| Formula | Space group | Functional | Remark | Result |
|---|---|---|---|---|
| NaO9P3Pb | P-1 | ML-r²SCAN | - | average electron effective mass 1.5 m0 |
| Pd3Al13 | Amm2 | ML-r2SCAN, quasi-harmonic to first order | - | mean linear thermal expansion coefficient at 300 K from r2SCAN 14 ppm/K |
| O8PdSe2 | C2/m | ML-HSE06 | - | ε_inf 3.7 |
| TaSb2 (001)/perovskite CaSnO3 (010) interface | - | ML-r2SCAN+rVV10 with HSE06 band edges | this method failed a lab check | n-SBH 0.5 eV |